Compound, Space group, Case, Theory, Remark, "Formation energy (charge 0, Fermi level at VBM) [eV]"
tetragonal cadmium silicon diphosphide, "I-42d, #122", "point defect P_Si, growth conditions giving the lowest defect formation energy", ML-r²SCAN with HSE06 band edges, further charges may be stable, 1.51
La2Ag2O2TeS, P4mm, "La vacancy, in the growth that favours it most", ML-r²SCAN with HSE06 band edges, further charges may be stable, 3.55
hexagonal molybdenum(IV) telluride, "P6_3/mmc, #194", "point defect Sb_Mo, growth conditions giving the lowest defect formation energy", ML-r²SCAN+rVV10 with HSE06 band edges, further charges may be stable, 2.29
tetragonal Cd2GeSiAs4, "I-4, #82", "point defect Li_Cd, growth conditions giving the lowest defect formation energy", ML-r²SCAN+rVV10 with HSE06 band edges, further charges may be stable, 0.78
rhombohedral GaAlAs2, "R3m, #160", "point defect As_Ga, growth conditions giving the lowest defect formation energy", ML-r²SCAN with HSE06 band edges, further charges may be stable, 1.71
monoclinic Mg2Si2AsP3, "C2, #5", "point defect Ni_Mg, growth conditions giving the lowest defect formation energy", ML-r²SCAN with HSE06 band edges, further charges may be stable, 1.22
orthorhombic CdZnSe2, "Pmn2_1, #31", "point defect F_Se, growth conditions giving the lowest defect formation energy", ML-r²SCAN+rVV10 with HSE06 band edges, further charges may be stable, 1.66
Mg5Se4S, Immm, "V on Mg's site, in the growth that favours it most", ML-r²SCAN with HSE06 band edges, further charges may be stable, 0.39
cubic Zn4Te3Se, "P-43m, #215", "point defect Te_Zn, growth conditions giving the lowest defect formation energy", ML-r²SCAN+rVV10 with HSE06 band edges, further charges may be stable, 1.90
tetragonal thorium nitride bromide, "P4/nmm, #129", "point defect C_N, growth conditions giving the lowest defect formation energy", ML-r²SCAN+rVV10 with HSE06 band edges, further charges may be stable, 1.59
orthorhombic SrSnS3, "Pnma, #62", "point defect S_i, growth conditions giving the lowest defect formation energy", ML-r²SCAN with HSE06 band edges, further charges may be stable, 2.00
tetragonal Mg2AlCsTe4, "I-4, #82", "point defect Vac_Al, growth conditions giving the lowest defect formation energy", ML-r²SCAN with HSE06 band edges, further charges may be stable, 2.00
tetragonal HgZn3S4, "I-42m, #121", "point defect Er_Hg, growth conditions giving the lowest defect formation energy", ML-r²SCAN+rVV10 with HSE06 band edges, further charges may be stable, 2.19
tetragonal CdZnGe2P4, "I-4, #82", "point defect Tb_Cd, growth conditions giving the lowest defect formation energy", ML-r²SCAN with HSE06 band edges, further charges may be stable, 2.83
BaRa2F6, I4/mmm, "P on F's site, in the growth that favours it most", ML-r²SCAN with HSE06 band edges, further charges may be stable, 3.26
tetragonal Ag2BeSnSe4, "I-4, #82", "point defect Li_Be, growth conditions giving the lowest defect formation energy", ML-r²SCAN+rVV10 with HSE06 band edges, further charges may be stable, 0.94
Cu4OI2, Amm2, "Cu on I's site, in the growth that favours it most", ML-r²SCAN with HSE06 band edges, further charges may be stable, 1.58
Ba3MgTa2O9, P-3m1, "Li on Mg's site, in the growth that favours it most", ML-r²SCAN with HSE06 band edges, further charges may be stable, 1.30
cubic Cd3ZnO4, "P-43m, #215", "point defect Li_Cd, growth conditions giving the lowest defect formation energy", ML-r²SCAN with HSE06 band edges, further charges may be stable, 1.62
tetragonal Ba2ZnN2, "I4/mmm, #139", "point defect H_i, growth conditions giving the lowest defect formation energy", ML-r²SCAN with HSE06 band edges, further charges may be stable, 0.81
monoclinic monocalcium gallate, -, "point defect Cr_Ga, growth conditions giving the lowest defect formation energy", ML-r²SCAN with HSE06 band edges, further charges may be stable, 1.50
B6As, R-3m, "Se on As's site, in the growth that favours it most", ML-r²SCAN with HSE06 band edges, further charges may be stable, 1.31
CdS2, Pa-3, "Br on S's site, in the growth that favours it most", ML-r²SCAN with HSE06 band edges, further charges may be stable, 1.47
Mg2InGaO5, Imma, "Ga vacancy, in the growth that favours it most", ML-r²SCAN with HSE06 band edges, further charges may be stable, 5.82